According to ML-r2SCAN+rVV10 with HSE06 band edges, orthorhombic AlGaN<sub>2</sub> (010) [wurtzite (10-10)] grown on tetragonal Bi<sub>2</sub>MgO<sub>6</sub> (100) has a valence band offset of the film with respect to the substrate of 0.63 eV.
According to ML-r2SCAN+rVV10 with HSE06 band edges, R-3m Cs2O(0001) on R-3m Bi2Se3(0001) has a valence band offset of the film with respect to the substrate of 0.78 eV.
According to ML-r2SCAN+rVV10 with HSE06 band edges, P21/m Zn3Mo2O9(10-2) on P21/c La2SiO5(100) has a valence band offset of the film with respect to the substrate of -0.08 eV.
According to ML-r2SCAN+rVV10 with HSE06 band edges, Fm-3m LiF(100) on Fm-3m ZrO2(110), fit 3 has a valence band offset of the film with respect to the substrate of -3.38 eV.
At the ML-r2SCAN+rVV10 with HSE06 band edges level, cubic ThNiSn (110) grown on orthorhombic InVO<sub>4</sub> (010), lattice match 2 shows a valence band offset of the film with respect to the substrate of 3.40 eV.
At the ML-r2SCAN+rVV10 with HSE06 band edges level, orthorhombic OsSb<sub>2</sub> (110) grown on trigonal ZrSe<sub>2</sub> (0001), lattice match 2 shows a valence band offset of the film with respect to the substrate of 0.00 eV.
According to ML-r2SCAN+rVV10 with HSE06 band edges, Fm-3m CaF2(111) on R-3m RbPrTe2(0001) (remark: 4f levels left out) has a valence band offset of the film with respect to the substrate of -7.23 eV.
At the ML-r2SCAN+rVV10 with HSE06 band edges level, cubic K<sub>3</sub>OI (100) grown on tetragonal AgInS<sub>2</sub> (101) shows a valence band offset of the film with respect to the substrate of 0.27 eV.
At the ML-r2SCAN+rVV10 with HSE06 band edges level, cubic InSb (110) grown on cubic Si (110), lattice match 2 shows a valence band offset of the film with respect to the substrate of 0.14 eV.
According to ML-r2SCAN+rVV10 with HSE06 band edges, hexagonal GaN (10-10) grown on monoclinic As<sub>2</sub>Se<sub>3</sub> (010) has a valence band offset of the film with respect to the substrate of -0.85 eV.
According to ML-r2SCAN+rVV10 with HSE06 band edges, trigonal La<sub>2</sub>O<sub>2</sub>Se (01-11) grown on tetragonal MgSb<sub>2</sub>O<sub>6</sub> (001), lattice match 2 has a valence band offset of the film with respect to the substrate of 1.66 eV.
According to ML-r2SCAN+rVV10 with HSE06 band edges, P-3m1 HfS2(0001) on R3m BaTiO3(11-20), fit 2 has a valence band offset of the film with respect to the substrate of 0.33 eV.
According to ML-r2SCAN+rVV10 with HSE06 band edges, monoclinic Ca<sub>3</sub>WO<sub>6</sub> (10-1) grown on rhombohedral MgTiO<sub>3</sub> (0001) has a valence band offset of the film with respect to the substrate of 0.55 eV.
According to ML-r2SCAN+rVV10 with HSE06 band edges, cubic CaO (100) grown on orthorhombic GaO<sub>2</sub>H (100) has a valence band offset of the film with respect to the substrate of 2.33 eV.
According to ML-r2SCAN+rVV10 with HSE06 band edges, SiO<sub>2</sub> (001) [P4<sub>1</sub>2<sub>1</sub>2] grown on orthorhombic Ag<sub>2</sub>SiO<sub>3</sub> (010), lattice match 2 has a valence band offset of the film with respect to the substrate of -2.67 eV.
According to ML-r2SCAN+rVV10 with HSE06 band edges, cubic NbFeSb (100) grown on cubic MgAl<sub>2</sub>O<sub>4</sub> (100) has a valence band offset of the film with respect to the substrate of 3.86 eV.